Predictions of a model fitted to DFT for real and hypothetical materials (not calculations).

ML-r2SCAN+rVV10 run on C12H18O2Ge (No. 2) finished: electron band mass = 5.6 m_e
ML-DFT (r2SCAN) run on Li2BeSiS4 (I-4), at 300 K finished: kL (no isotope scattering) = 16.6 W m-1 K-1
ML-r2SCAN+rVV10 run on amorphous Zr60Ga40 oxide (remark: a learned potential made the glass) finished: elastic modulus (E) = 129 GPa
ML-HSE06+SOC run on In0.125Al0.3125Ga0.5625P/AlAsP (P fraction 0.6875), (001) orientation, at the in-plane lattice constant of AlAs0.5625P0.4375 (remark: this method failed a lab check) finished: hole barrier from the first layer into the second layer = 0.26 eV
ML-DFT (r2SCAN) run on NiSb/AlSb(001) interface finished: interfacial energy per unit area (γ_int) = 0.75 J m-2
ML-DD-r2SCANH with spin-orbit coupling run on BaMgTe2 (No. 140) finished: estimated Eg = 2.32 eV
ML-DFT (r2SCAN) run on a-Mg0.72W0.16Si0.12O0.72N0.48 (remark: a learned potential made the glass) finished: dielectric constant κ (static) = 11.9
ML-RPBE run on Mn3ReN8(22-1) (No. 12) finished: C adsorption energy (RPBE) = 3.13 eV
ML-r2SCAN+rVV10 run on Ba3Nb2O8(01-12) (R-3m) on a Sm2O2S(01-11) (P-3m1) substrate, coincidence cell 2 (remark: this method failed a lab check) finished: ideal work of separation = 0.87 J m-2
ML-DFT (r2SCAN) run on MgTa2V4Zn3N10(0001) (No. 164) finished: specific surface energy = 1.28 J m-2
ML-DFT (r2SCAN) run on SrCd3O4(221) (No. 223) finished: specific surface energy = 0.86 J m-2
ML-r2SCAN+rVV10 run on amorphous In51Sn27Mg17Zn5 oxide (remark: a learned potential made the glass) finished: gravimetric density = 6.30 g/cm^3
ML-r2SCAN+rVV10 run on a-Bi18Sb52Se30 (remark: a learned potential made the glass) finished: formation energy E_f = -0.07 eV/atom
ML-DFT (r2SCAN) run on Y2Pd2Pb (No. 127) finished: electrical resistivity at 300 K = 28.7 uOhm cm
ML-r2SCAN with hybrid band edges run on amorphous Zr2Ta2O9 on 4H-SiC (remark: a learned potential made the glass; this method failed a lab check) finished: conduction band offset (CBO, the insulator relative to the semiconductor) = 0.32 eV
ML-r2SCAN+rVV10 run on CuGa3S5 (No. 21), neutral vacancy on the Cu sublattice, in the copper-rich limit finished: defect formation energy = 0.86 eV